Values estimated by a neural network for known or invented materials (not calculations):

Hf in Au at 400 K was studied in ML-r2SCAN, where its free energy of segregation to grain boundaries equals -0.20 eV.

Within ML-HSE06, hexagonal SrSc12S19 [P63/mmc, #194] is found to have an electronic permittivity of 6.16.

Within ML-r2SCAN, crystalline W3Ta on amorphous Al2O3 (remark: a learned potential made the glass; this method failed a lab check) is found to have an effective work function of 4.24 eV.

A (010)-oriented surface of monoclinic YF11Au [C2/m, #12] was studied in ML-r2SCAN, where its surface energy equals 0.11 J/m².

Pt(001) on C(110) (diamond structure) was studied in ML-r2SCAN+rVV10 with HSE06 band edges, where its electron barrier equals 3.99 eV.

tetragonal NaGaTe2 [I-42d, #122] was studied in ML-r2SCAN+rVV10 (remark: without LO-TO splitting), where its highest zone-center phonon equals 222 cm⁻¹.

Within ML-r2SCAN, a pair of Pd_Nb and Nb_Pd antisite defects in cubic Nb3Pd [Pm-3n, #223] (charge: 0) is found to have an energy to exchange two nearby atoms of 0.41 eV.

Within ML-r2SCAN+rVV10, monoclinic ZnH4Se4O4 [C2/c, #15] is found to have a bulk modulus of 20.8 GPa.